PrCoSb2 displays an ML-estimated electrical resistivity of 90 microhm-centimetres.